Surrogate-model predictions (not first-principles results)

At the ML-r2SCAN level, Cu3IrO6Rh2 (I4/m) shows a shear elastic modulus of 39.4 GPa.
According to ML-r2SCAN, crystalline MoWC2 on amorphous Al2O3 (remark: a learned potential made the glass; this method failed a lab check) has a Φ_m,eff of 4.19 eV.
According to ML-r²SCAN+rVV10, H34S3N3O28 (P-1) has an effective mass of electrons of 3.1 m₀.
At the ML-r²SCAN+rVV10 level, Fddd SrN6(001) on P4/mmm Ba2Nb5O9(001), fit 2 (remark: this method failed a lab check) shows a work of separation per unit area of 0.77 J m⁻².
According to ML-r2SCAN, a (001) slab of SrTe4Y2 (P2/m) has a surface energy γ of 0.45 J m⁻².
At the ML-r²SCAN with HSE06's shift level, amorphous Si90La10 oxynitride with 64% N (remark: a learned potential made the glass; this method failed a lab check) shows a predicted Tauc gap of 4.75 eV.
According to ML-r²SCAN+rVV10, the ML SnSe/Mg (10-10) interface has an unrelaxed interfacial cleavage energy of 0.76 J m⁻².
At the ML-r²SCAN+rVV10 with HSE06 band edges level, the ML MoSe2/Ti3C2Cl2 interface (remark: this method failed a lab check) shows a Schottky barrier to the conduction band of 0.82 eV.